Surrogate-model predictions

crystal & space group & system & functional & result \\
\hline
α-quartz SiO₂ & P3₂21 & vacancy-assisted diffusion of substitutional N on O sites, triply positive & estimated r²SCAN & migration barrier 3.12 eV \\
GaN & - & Sb_Ga-B_Ga complex & surrogate HSE06 & binding energy (neutral defects, energy cost of separating the pair) 0.23 eV \\